# Values estimated by a neural network

We ran ML-r2SCAN, quasi-harmonic to first order on orthorhombic Fe2 Ga6 Ge1 [Imm2] and found that its α$_V$/3 at room temperature (r2SCAN) is 16.7 ppm/°C. When amorphous Mg53Si30Ta17 oxynitride with 30% N is calculated with ML-r²SCAN (remark: a learned potential made the glass), the ΔE$_{form}$ is -2.33 eV per atom. We ran ML-r²SCAN on rhombohedral B2 Ba2 O12 Ta2 Ti1 [R$\bar{3}$] (remark: without LO-TO splitting) and found that its highest-frequency Γ mode without LO–TO splitting is 1219 cm⁻¹. We ran ML-r2SCAN+rVV10 on amorphous Hf94Pb6 oxide (remark: a learned potential made the glass) and found that its modulus of elasticity in tension is 141 GPa. We ran ML-r²SCAN on AuHg [P63/mmc] and found that its predicted band gap E$_g$ is 0.00 eV. When single-layer MoTe$_2$ supported on graphite is calculated with ML-r2SCAN+rVV10 with HSE06 band edges (remark: this method failed a lab check), the φ$_{Bn}$ is 0.85 eV. When amorphous Ti49Si42Sc9 oxide is calculated with ML-HSE (remark: a learned potential made the glass), the predicted bandgap energy with band tails included is 4.34 eV. When amorphous Al$_{36.9}$Si$_{6.5}$O$_{32.8}$N$_{23.8}$ is calculated with ML-r²SCAN (remark: a learned potential made the glass), the ε$_s$ is 9.1. We ran ML-r²SCAN on Zn3Ga6SiP4O8 [P-1] and found that its r2SCAN electronic dielectric constant is 5.29. We ran ML-r2SCAN+rVV10 on orthorhombic Ba2 Hf1 Mg1 Se5 [Cmc2$_1$] and found that its effective mass of holes is 1.12 m_e. When diffusion of interstitial sodium in monoclinic Na1 S4 Sc1 Se2 Ti2 [C2/m] (ion charge: 1, path: the easiest) is calculated with ML-r2SCAN on a learned potential's paths, the migration energy ΔE$_m$ is 0.45 eV. When Ba2YPuO6 [I4/m] is calculated with ML-r2SCAN+U (remark: without LO-TO splitting), the highest-frequency Γ mode without LO–TO splitting is 717 cm⁻¹. When TiRu(111) [Pm$\bar{3}$m]/CaCO$_3$(10$\bar{1}$4) [R$\bar{3}$c] is calculated with ML-r2SCAN+rVV10 (remark: this method failed a lab check), the work per unit area to separate the interface into two free surfaces is 1.25 J/m2. We ran ML-r²SCAN on amorphous Mg$_{25}$Ca$_{25}$O$_{50}$ (remark: a learned potential made the glass) and found that its ε$_s$ is 12.2. We ran ML-r²SCAN on a dilute Al solute in W [P63/mmc] and found that its enthalpy of solution from the pure element is 0.14 eV. We ran ML-r²SCAN on orthorhombic Ga1 S3 Si1 [P2$_1$2$_1$2] and found that its enthalpy of formation is -0.72 eV per atom. When tetragonal Fr1 Na2 Se4 Ta1 [I$\bar{4}$2m] is calculated with ML-HSE, the predicted band gap E$_g$ is 2.95 eV. When monoclinic La2 Lu1 O12 Sb3 [C2/c] is calculated with ML-r²SCAN, the shear modulus is 61 GPa. We ran ML-r2SCAN+rVV10 on rhombohedral Nb1 Sc1 Zn17 [R3m] and found that its compression modulus is 109 GPa. We ran ML-HSE on rhombohedral Ga1 Mn1 O6 Sr2 [R3m] and found that its predicted band gap E$_g$ is 0.00 eV. When a film of BaO$_2$(110) [I4/mmm] on AgInO$_2$(11$\bar{2}$0) [R$\bar{3}$m] is calculated with ML-r2SCAN+rVV10 with HSE06 band edges, the E$_v$(film) - E$_v$(substrate) is -0.32 eV. When monoclinic Cu1 K2 S2 Se2 V1 [C2] is calculated with ML-r²SCAN, the static relative permittivity is 8.7. When I41md NbAs(103) on P63/mmc WSe2(0001) is calculated with ML-r2SCAN+rVV10 (remark: this method failed a lab check), the work per unit area to separate the interface into two free surfaces is 0.37 J/m2. When tetragonal ordered Cs$_{0.8}$Na$_{0.2}$Br [P$\bar{4}$m2] is calculated with ML-r2SCAN+rVV10, the effective mass of holes is 4.1 m_e.